These calculated values have been blurred a little, so none is exact

wurtzite GaN, As_{N}-Be_{i} / approximate HSE / binding energy of the complex for EF at the VBM (positive means attraction) -0.05 eV
4H-SiC, Ga_{Si}-N_{C} / approximate HSE / binding energy of the complex for neutral pair from neutral constituents (positive means attraction) 4.25 eV
β-Si3N4 in P63/m, no. 176, Hf_{Si}-Mg_{Si} / approximate HSE / binding energy of the complex for neutral pair from neutral constituents (positive means attraction) 0.49 eV
θ-Al2O3 in C2/m, F on O's site next to F on O's site / approximate HSE / binding energy of the complex for F_{O}^{+1} + F_{O}^{+1} ⇌ (F_{O}–F_{O})^{+2} (positive means attraction) -0.47 eV
monoclinic HfO2 in P21/c, Si on Hf's site next to Sr on Hf's site / approximate HSE (remark: some electrons of Si_Hf–Sr_Hf(-4) may be the host's own; some electrons of Si_Hf(-2) may be the host's own) / binding energy of the complex for EF at the CBM (positive means attraction) -0.15 eV
cubic Sc2O3, Si_{Sc}-V_{O} / approximate HSE / binding energy of the complex for Si_{Sc}^{-1} + V_{O}^{-1} + e⁻ ⇌ (Si_{Sc}–V_{O})^{-3} (positive means attraction) 1.38 eV
alpha-quartz SiO2, C_{O}-Ge_{Si} / approximate HSE (remark: C_O–Ge_Si can rearrange into a lower defect) / binding energy of the complex for EF at the CBM (positive means attraction) 0.19 eV
c-Si, Te_{Si}-O_{i} / approximate HSE / binding energy of the complex for Te_{Si}^{0} + O_{i}^{0} ⇌ (Te_{Si}–O_{i})^{0} (positive means attraction) 0.06 eV
ZrSiO4 in I41/amd, N on O's site next to P on Si's site / approximate HSE / binding energy of the complex for N_{O}^{0} + P_{Si}^{+1} ⇌ (N_{O}–P_{Si})^{+1} (positive means attraction) 0.26 eV
rhombohedral AlLaO3 in R-3c, no. 167, Ca_{La}-V_{O} / approximate HSE / binding energy of the complex for Ca_{La}^{-1} + V_{O}^{+1} ⇌ (Ca_{La}–V_{O})^{0} (positive means attraction) 0 eV
zincblende SiGe, Ga_{Si}-O_{i}, ordered alloy phase / approximate HSE / binding energy of the complex for Ga_{Si}^{-1} + O_{i}^{0} ⇌ (Ga_{Si}–O_{i})^{-1} (positive means attraction) 0.12 eV
monoclinic ZrO2, Ca_{Zr}-Mg_{Zr} / approximate HSE (remark: the host may rearrange around Ca_Zr–Mg_Zr(-1)) / binding energy of the complex for Ca_{Zr}^{-1} + Mg_{Zr}^{0} ⇌ (Ca_{Zr}–Mg_{Zr})^{-1} (positive means attraction) 1.83 eV
w-AlN, Ga_{Al}-Ge_{Al} / approximate HSE / binding energy of the complex for EF at the VBM (positive means attraction) 0.22 eV
zincblende InP, Sn_{In}-V_{In} / approximate HSE (remark: Sn_In–v_In can rearrange into a lower defect; v_In can rearrange into a lower defect) / binding energy of the complex for Sn_{In}^{+1} + V_{In}^{-3} ⇌ (Sn_{In}–V_{In})^{-2} (positive means attraction) 0.89 eV
ZrHfO4 in Pc, no. 7, Al_{Hf}-Al_{Zr}, ordered alloy phase / approximate HSE (remark: the host may rearrange around Al_Hf–Al_Zr(0)) / binding energy of the complex for neutral pair from neutral constituents (positive means attraction) 0.66 eV
β-Ga2O3 in C2/m, no. 12, Si_{Ga}-V_{O} / approximate HSE (remark: Si_Ga–v_O(+3) has rearranged away from the named sites) / binding energy of the complex for Si_{Ga}^{+1} + V_{O}^{+2} ⇌ (Si_{Ga}–V_{O})^{+3} (positive means attraction) -0.57 eV